{"compound": "Pt5HfO2", "space_group": "I4/mmm", "method": "ML-DFT (r2SCAN)", "estimated band gap [eV]": 0.00}
{"compound": "In8Rb3S6", "space_group": "C2/m", "method": "ML-DFT (r2SCAN)", "estimated band gap [eV]": 0.00}
{"compound": "RuOsCu8Be3Zr3", "space_group": "Immm", "method": "ML-r2SCAN+rVV10", "estimated band gap [eV]": 0.00}
{"compound": "Sc3As2P", "space_group": "P63/mmc", "method": "ML-DFT (r2SCAN)", "estimated band gap [eV]": 0.00}